Machine-learning estimates, not calculations

| Compound | System | Theory | Remark | Result |
|---|---|---|---|---|
| β-Ga2O3 | Fe on the Ga sublattice and Fe occupying one Ga site on neighbouring sites | ML-predicted HSE06 | shallow levels aren't counted | transition level for 0/-1 relative to the VBM 3.83 eV |
| alpha-Al2O3 | Ca at an Al site paired with Sn at an Al site | surrogate HSE06 | - | binding energy at E_F = the conduction band's bottom -0.17 eV |